# Values estimated by a neural network (not first-principles results)

ML-r2SCAN+rVV10 gives LiAl5S8 (C2, No. 5) a CBM effective mass of 0.48 m₀.
ML-r2SCAN meta-GGA predicts that GaSi2C4P (I-42m, No. 121) has a r2SCAN electronic dielectric constant of 7.08.
ML-r2SCAN+rVV10 with HSE06 band edges gives Te-site N in CdInSbTe (R3m, No. 160) (remark: further charges may be stable) a charge-state transition level (0/-1) referenced to the VBM of 0.02 eV.
ML-r2SCAN+rVV10 predicts that TlLiUTe3 (Cmcm, No. 63) has a CBM effective mass of 3.7 m₀.
ML-r2SCAN+rVV10 gives Immm Sr2PdO3(001) on P-3m1 CaMg2N2(0001) (remark: this method failed a lab check) a separation work of 0.94 J m⁻².
ML-HSE06 hybrid DFT predicts that AgCTeO3F3 (R-3, No. 148) has an estimated bandgap energy of 3.36 eV.
ML-r2SCAN+rVV10 with HSE06 band edges predicts that TiN(001) in contact with BaSO4(001) has a Schottky barrier Φn of 2.44 eV.
ML-r2SCAN meta-GGA gives a (111)-oriented MgMn2Pt3 surface (P4/mmm, No. 123) a specific surface energy of 1.78 J m⁻².
ML-r2SCAN meta-GGA predicts that a (0001)-oriented Tb2LuThSi8C4 surface (R-3m, No. 166) has a work function φ of 4.26 eV.
ML-r2SCAN meta-GGA gives Y12Co35AgB24 (Cmmm, No. 65) an ωp of 1.94 eV.
ML-HSE06 hybrid DFT gives MnIrCl6 (C2) an estimated bandgap energy of 0.25 eV.
ML-r2SCAN+rVV10 gives non-crystalline Ti0.57Mg0.35Y0.08Ox (remark: a learned potential made the glass) a formation energy E_f of -3.29 eV atom⁻¹.
ML-HSE06 hybrid DFT predicts that Mg8As5Cl (I-4, No. 82) has an estimated bandgap energy of 1.98 eV.
ML-r2SCAN meta-GGA gives non-crystalline aluminum silicon boron oxynitride (Al0.5Si0.25B0.25O1.103N0.348) (remark: a learned potential made the glass) an ε(0) of 6.85.
ML-r2SCAN+rVV10 gives the CoPtS4 homobilayer (remark: this method failed a lab check) an interfacial work of separation of 0.683 J m⁻².
ML-r2SCAN meta-GGA predicts that a (100)-oriented KHg2ScF6 surface (Fm-3m, No. 225) has a valence band maximum below the vacuum level of 6.97 eV.
ML-r2SCAN meta-GGA gives Ru2PdZn9 (P4/mmm, No. 123) an ωp of 4.36 eV.
ML-r2SCAN meta-GGA gives Ba6RhO2 (C2/m, No. 12) an estimated bandgap energy of 0.00 eV.
ML-r2SCAN+rVV10 gives P63/mmc V2AlC(10-10) on Pnma NiSi(011) (remark: this method failed a lab check) a separation work of 2.47 J m⁻².
ML-r2SCAN meta-GGA predicts that Sr5Ta2Zn2Ga10Pt6 (Im-3m) has an incompressibility of 92 GPa.
ML-r2SCAN+rVV10 predicts that the AuAl2(111)/ML PbI2 contact has an unrelaxed separation energy per unit area of 0.26 J m⁻².
ML-r2SCAN meta-GGA gives the a-HfO2/largely disordered SrTa interface (remark: a learned potential made the glass; this method failed a lab check) an effective gate work function φm,eff of 3.29 eV.
ML-r2SCAN+rVV10 predicts that the VAgP2S6 homobilayer (remark: this method failed a lab check) has an interfacial work of separation of 0.249 J m⁻².
ML-r2SCAN+rVV10 gives non-crystalline Te0.49P0.27S0.2Se0.04 (remark: a learned potential made the glass) a modulus of elasticity of 17.7 GPa.